amorphous SiO2/HfO2 with an oxide layer of 50% Tc and 50% Yb; ML-DFT-r2SCAN (remark: a learned potential made the glass; this method failed a lab check; the HfO2 is largely crystalline); change in threshold voltage: -0.175 V
a-SiO₂/a-HfO₂ (oxide layer: 75% Be + 25% Pr); ML-DFT-r2SCAN (remark: a learned potential made the glass; this method failed a lab check; the HfO2 is largely crystalline); change in threshold voltage: -0.154 V
a-SiO₂/a-HfO₂ (oxide layer: 75% Gd + 25% Tb); ML-DFT-r2SCAN (remark: a learned potential made the glass; this method failed a lab check; the HfO2 is largely crystalline); change in threshold voltage: -0.440 V
a-SiO₂/a-HfO₂ (oxide layer: 50% Ta + 50% Tc); ML-DFT-r2SCAN (remark: a learned potential made the glass; this method failed a lab check; the HfO2 is largely crystalline); change in threshold voltage: -0.252 V
a-SiO₂/a-HfO₂ (oxide layer: 75% Sc + 25% Pm); ML-DFT-r2SCAN (remark: a learned potential made the glass; this method failed a lab check; the HfO2 is largely crystalline); change in threshold voltage: -0.244 V
a-SiO₂/a-HfO₂ (oxide layer: 75% Ca + 25% Sn); ML-DFT-r2SCAN (remark: a learned potential made the glass; this method failed a lab check; the HfO2 is largely crystalline); change in threshold voltage: -0.691 V
a-SiO₂/a-HfO₂ (oxide layer: 75% Au + 25% Sr); ML-DFT-r2SCAN (remark: a learned potential made the glass; this method failed a lab check; the HfO2 is largely crystalline); change in threshold voltage: -0.791 V
a-SiO₂/a-HfO₂ (oxide layer: 50% Eu + 50% Ce); ML-DFT-r2SCAN (remark: a learned potential made the glass; this method failed a lab check; the HfO2 is largely crystalline); change in threshold voltage: -0.457 V
a-SiO₂/a-HfO₂ (oxide layer: 75% Tb + 25% Zr); ML-DFT-r2SCAN (remark: a learned potential made the glass; this method failed a lab check; the HfO2 is largely crystalline); change in threshold voltage: -0.332 V
a-SiO₂/a-HfO₂ (oxide layer: 75% Yb + 25% Lu); ML-DFT-r2SCAN (remark: a learned potential made the glass; this method failed a lab check; the HfO2 is largely crystalline); change in threshold voltage: -0.262 V
a-SiO₂/a-HfO₂ (oxide layer: 75% In + 25% Tb); ML-DFT-r2SCAN (remark: a learned potential made the glass; this method failed a lab check; the HfO2 is largely crystalline); change in threshold voltage: -0.207 V
a-SiO₂/a-HfO₂ (oxide layer: 50% Ag + 50% Sc); ML-DFT-r2SCAN (remark: a learned potential made the glass; this method failed a lab check; the HfO2 is largely crystalline); change in threshold voltage: -0.736 V
a-SiO₂/a-HfO₂ (Tm oxide layer, 10.9×10¹⁴ cations cm⁻²); ML-DFT-r2SCAN (remark: a learned potential made the glass; this method failed a lab check; the HfO2 is largely crystalline); change in threshold voltage: -0.244 V
a-SiO₂/a-HfO₂ (oxide layer: 75% Ti + 25% Ac); ML-DFT-r2SCAN (remark: a learned potential made the glass; this method failed a lab check; the HfO2 is largely crystalline); change in threshold voltage: -0.238 V
amorphous SiO2/HfO2 with an oxide layer of 75% Be and 25% P; ML-DFT-r2SCAN (remark: a learned potential made the glass; this method failed a lab check; the HfO2 is largely crystalline); change in threshold voltage: 0.016 V
a-SiO₂/a-HfO₂ (oxide layer: 75% Pa + 25% Ga); ML-DFT-r2SCAN (remark: a learned potential made the glass; this method failed a lab check; the HfO2 is largely crystalline); change in threshold voltage: -0.133 V
a-SiO₂/a-HfO₂ (oxide layer: 75% Sr + 25% Ce); ML-DFT-r2SCAN (remark: a learned potential made the glass; this method failed a lab check; the HfO2 is largely crystalline); change in threshold voltage: -0.912 V
a-SiO₂/a-HfO₂ (oxide layer: 75% P + 25% Al); ML-DFT-r2SCAN (remark: a learned potential made the glass; this method failed a lab check; the HfO2 is largely crystalline); change in threshold voltage: -0.281 V
a-SiO₂/a-HfO₂ (oxide layer: 75% W + 25% Ce); ML-DFT-r2SCAN (remark: a learned potential made the glass; this method failed a lab check; the HfO2 is largely crystalline); change in threshold voltage: -0.393 V
a-SiO₂/a-HfO₂ (oxide layer: 50% Dy + 50% W); ML-DFT-r2SCAN (remark: a learned potential made the glass; this method failed a lab check; the HfO2 is largely crystalline); change in threshold voltage: -0.214 V
a-SiO₂/a-HfO₂ (oxide layer: 75% Ta + 25% Po); ML-DFT-r2SCAN (remark: a learned potential made the glass; this method failed a lab check; the HfO2 is largely crystalline); change in threshold voltage: -0.675 V
amorphous SiO2/HfO2 with an oxide layer of Cs, at 10.9×10¹⁴ cations/cm²; ML-DFT-r2SCAN (remark: a learned potential made the glass; this method failed a lab check; the HfO2 is largely crystalline); change in threshold voltage: -2.185 V
a-SiO₂/a-HfO₂ (oxide layer: 75% Zr + 25% Sn); ML-DFT-r2SCAN (remark: a learned potential made the glass; this method failed a lab check; the HfO2 is largely crystalline); change in threshold voltage: -0.140 V
amorphous SiO2/HfO2 with an oxide layer of 50% Ca and 50% U; ML-DFT-r2SCAN (remark: a learned potential made the glass; this method failed a lab check; the HfO2 is largely crystalline); change in threshold voltage: -0.382 V
a-SiO₂/a-HfO₂ (oxide layer: 50% Be + 50% Ta); ML-DFT-r2SCAN (remark: a learned potential made the glass; this method failed a lab check; the HfO2 is largely crystalline); change in threshold voltage: 0.017 V
amorphous SiO₂/HfO₂ stack with a layer of tantalum oxide; ML-DFT-r2SCAN (remark: a learned potential made the glass; this method failed a lab check; the HfO2 is largely crystalline); change in threshold voltage: -0.220 V
a-SiO₂/a-HfO₂ (oxide layer: 75% Sn + 25% Ge); ML-DFT-r2SCAN (remark: a learned potential made the glass; this method failed a lab check; the HfO2 is largely crystalline); change in threshold voltage: -0.036 V
a-SiO₂/a-HfO₂ (oxide layer: 75% Ho + 25% Ge); ML-DFT-r2SCAN (remark: a learned potential made the glass; this method failed a lab check; the HfO2 is largely crystalline); change in threshold voltage: -0.285 V
a-SiO₂/a-HfO₂ (oxide layer: 50% Ge + 50% Ca); ML-DFT-r2SCAN (remark: a learned potential made the glass; this method failed a lab check; the HfO2 is largely crystalline); change in threshold voltage: -0.468 V
a-SiO₂/a-HfO₂ heterostructure with a ternary oxide interlayer of 50 cation% Al and 50 cation% Yb at a cation sheet density of 10.9×10¹⁴ cm⁻²; ML-DFT-r2SCAN (remark: a learned potential made the glass; this method failed a lab check; the HfO2 is largely crystalline); change in threshold voltage: -0.084 V
a-SiO₂/a-HfO₂ heterostructure with a ternary oxide interlayer of 50 cation% Mg and 50 cation% Tm at a cation sheet density of 3.6×10¹⁴ cm⁻²; ML-DFT-r2SCAN (remark: a learned potential made the glass; this method failed a lab check; the HfO2 is largely crystalline); change in threshold voltage: -0.286 V
a-SiO₂/a-HfO₂ (Tb oxide layer, 10.9×10¹⁴ cations cm⁻²); ML-DFT-r2SCAN (remark: a learned potential made the glass; this method failed a lab check; the HfO2 is largely crystalline); change in threshold voltage: -0.410 V